| formula | symmetry | functional | absolute spin polarisation at the Fermi level [%] |
|---|---|---|---|
| triclinic RbCrTe₃ | P1̄ | ML-r2SCAN+rVV10 | 2.1 |